Task: estimate the ML-DFT (r2SCAN) result for Ba$_6$LuCu$_3$GeO$_8$ [P3m1].
Answer: heat of formation -2.28 eV atom⁻¹

Q: What does ML-hybrid DFT (HSE06) give for amorphous Al50Sb29Y21 oxide (remark: a learned potential made the glass)?
A: The predicted band gap including tail states is 4.46 eV.